ML-r2SCAN predicts that LiV4O10 [P-1] has a C44 of 30.5 GPa.

ML-r2SCAN gives Mg3Zn2Si4Ag2 [C2] a C44 of 31.5 GPa.

ML-r2SCAN gives Ta17Si2C4 [P21/m] a C44 of 117.5 GPa.

ML-r²SCAN+rVV10 gives Sr4Ag4Bi4Te9O3 [P21/m] a C44 of 18.7 GPa.

ML-r2SCAN predicts that Ta8Ge3Pt3S16O16 [C2/m] has a C44 of 27.7 GPa.

ML-r²SCAN+rVV10 predicts that Ba3Sc2As4S16 [P-1] has a C44 of 15.9 GPa.

ML-r²SCAN+rVV10 gives Sr3PbSe4 [Pmmm] a C44 of 23.6 GPa.

ML-r2SCAN gives CoPd3 [R-3] a C44 of 63.7 GPa.

ML-r²SCAN+rVV10 gives Nb3Zn12GaBi2As6 [C2/m] a C44 of 35.6 GPa.

ML-r²SCAN+rVV10 and r²SCAN predicts that Ca2SrSb2 [Cmc21] has a C44 of 16.5 GPa.

ML-r2SCAN gives LaIrIn3 [I4mm] a C44 of 23.1 GPa.

ML-r2SCAN gives Na3TmSi2O7 [P63] a C44 of 46.2 GPa.

ML-r²SCAN+U gives PbFe3O(AsO4)3 [P21/m] a C44 of 43.3 GPa.

ML-r2SCAN gives MgZrPd2Sb2 [I-42d] a C44 of 53.3 GPa.

ML-r2SCAN predicts that Yb4PdRu2 [R-3m] has a C44 of 33.7 GPa.

ML-r2SCAN predicts that YInSi [Cmcm] has a C44 of 38.4 GPa.